Estimates for ideal, clean interfaces

Within ML-r2SCAN+rVV10, an InBi(102)/SrZnO2(100) stack (remark: this method failed a lab check: work of separation) is found to have an ideal work of separation of 0.77 J m-2.
Within ML-r2SCAN+rVV10, Cmcm NbB(010) on Fddd InOF(011) (remark: this method failed a lab check: work of separation) is found to have an ideal work of separation of 2.95 J m-2.
a ZrTe(10-11)/BaAgSb(10-10) stack was studied in ML-r2SCAN+rVV10 (remark: this method failed a lab check: work of separation), where its ideal work of separation equals 1.04 J m-2.
Within ML-r2SCAN+rVV10, a TiC(100)/CsHgF3(100) stack (remark: this method failed a lab check: work of separation) is found to have an ideal work of separation of 1.27 J m-2.
Within ML-r2SCAN+rVV10, Fm-3m Ag(111) on I-42d CuAlS2(110) (remark: this method failed a lab check: work of separation) is found to have an ideal work of separation of 0.87 J m-2.
Within ML-r2SCAN+rVV10, a PdCu3(111)/InGaSb2(100) [zincblende (110)] stack (remark: this method failed a lab check: work of separation) is found to have an ideal work of separation of 1.71 J m-2.
Within ML-r2SCAN+rVV10, a CrO2(100)/cubic ZnS(110) stack (remark: this method failed a lab check: work of separation) is found to have an ideal work of separation of 0.46 J m-2.
a Ti(0001)/Ni3B(010) stack was studied in ML-r2SCAN+rVV10, where its ideal work of separation equals 5.86 J m-2.
Within ML-r2SCAN+rVV10, a Cr(100)/AgSbF6(100) stack (remark: this method failed a lab check: work of separation) is found to have an ideal work of separation of 3.22 J m-2.
Within ML-r2SCAN+rVV10, a tetragonal MoO2(100)/CuTe(001) stack is found to have an ideal work of separation of 0.3 J m-2.
a Ru(10-10)/TiTc(110) stack was studied in ML-r2SCAN+rVV10, where its ideal work of separation equals 5.69 J m-2.
Within ML-r2SCAN+rVV10, a Be(10-11)/K2PtCl4(100) stack (remark: this method failed a lab check: work of separation) is found to have an ideal work of separation of 0.22 J m-2.